Machine-learning estimates, not calculations

Formula; Symmetry; System; Functional; Remark; Result
m-ZrO2; -; 1NN complex of Be on the Zr sublattice with substitutional In on the Zr site; estimated HSE06; -; binding energy (positive if they attract) (Fermi level at mid-gap) -0.1 eV
HfO2; Pca21; silicon in place of one oxygen atom paired with a hydrogen atom at an interstitial site; estimated HSE06; shallow levels aren't counted; transition level above valence band (+1/-1) 3.14 eV
SiC; -; interstitial Mn atoms in the +2 charge state, 4H; ML-predicted r2SCAN; -; rate-limiting migration barrier 2.8 eV
monoclinic gallium oxide; -; interstitial vanadium next to tellurium substituting for oxygen; estimated HSE06; -; pair binding energy (energy cost of separating the pair) for Te_O²⁺ + vanadium_i³⁺ → (Te_O–vanadium_i)⁵⁺ -0.99 eV
α-quartz SiO2; -; P_O bound to a nearest-neighbour O vacancy, q = +1; ML-estimated r2SCAN; -; energy barrier for diffusion (excluding formation) 3.98 eV
Al2O3; R-3c; I on interstitial sites [-1], corundum; ML-estimated r2SCAN; -; migration energy 1.59 eV
zinc-blende InP; -; first-neighbour pair formed by an extra C atom between lattice sites and the V_In defect; ML-predicted HSE06; -; binding energy for E_F pinned at the valence band's top 2.72 eV